Output of a DFT surrogate for real and hypothetical materials.

Calculations on hexagonal CaMgOS (No. 186) with ML-r²SCAN yield a hole Frohlich coupling of 2.8.
Calculations on orthorhombic F5GaMg (No. 19) with ML-r²SCAN yield a hole Frohlich coupling of 18.
With ML-r²SCAN, we obtain for SrCuO2 (Immm) a hole Frohlich coupling of 2.5.
With ML-r²SCAN, we obtain for tetragonal Ba2O6ThTi (No. 99) a hole Frohlich coupling of 4.
With ML-r²SCAN, we obtain for monoclinic N3NbSi (No. 7) a hole Frohlich coupling of 1.3.
Calculations on orthorhombic Be2N3P (No. 64) with ML-r²SCAN yield a hole Frohlich coupling of 1.3.
Calculations on triclinic As6Cs2Te (No. 2) with ML-r²SCAN+rVV10 and r²SCAN yield a hole Frohlich coupling of 1.8.
With ML-r²SCAN+rVV10 and r²SCAN, we obtain for rhombohedral K3La3PaS8 (No. 166) a hole Frohlich coupling of 6.
Calculations on Ra3TaAs3O (Pnma) with ML-r²SCAN+rVV10 and r²SCAN yield a hole Frohlich coupling of 2.1.
With ML-r²SCAN, we obtain for Sr2Cd(BO3)2 (C2/m) a hole Frohlich coupling of 6.
Calculations on monoclinic GeO4Po (No. 12) with ML-r²SCAN+rVV10 and r²SCAN yield a hole Frohlich coupling of 3.1.
With ML-r²SCAN+rVV10 and r²SCAN, we obtain for orthorhombic BiSe3Y (No. 40) a hole Frohlich coupling of 1.5.